Estimated by a model fitted to DFT

{"compound": "β-Si3N4", "system": "Fe incorporated on the Si sublattice complexed with Be incorporated on the Si sublattice", "method": "ML-estimated hybrid DFT (HSE06)", "remark": "shallow levels aren't counted", "acceptor ionization energy (−/0) [eV]": 0.82}